- Mo(110)/ZnF2(110) (rutile type) interface: ML-r2SCAN+rVV10 with HSE06 band edges electron Schottky barrier 1.56 eV